Rough figures, taken from calculations and perturbed at random

1. monoclinic HfO2 (space group P21/c), N on O's site next to interstitial Cu: approximate hybrid DFT (HSE06) complex binding energy ((N_O–Cu_i)⁰ formed from N_O⁻ + Cu_i⁺, energy released on pairing) 1.01 eV
2. m-zirconium oxide, (Nb_Zr–Ge_Zr) defect complex: approximate hybrid DFT (HSE06) (+/-) defect level above the top of the valence band 4.02 eV
3. monoclinic gallia, (V_Ga–Be_Ga) defect complex: approximate hybrid DFT (HSE06) (remark: Be_Ga–v_Ga can rearrange into a lower defect; v_Ga can rearrange into a lower defect) complex binding energy ((Be_Ga–V_Ga)²⁻ formed from Be_Ga⁻ + V_Ga⁻, energy released on pairing) 0.18 eV
4. wurtzite aluminium nitride, (Zr_Al–Zn_Al) defect complex: approximate hybrid DFT (HSE06) (+/0) defect level above the top of the valence band 0.32 eV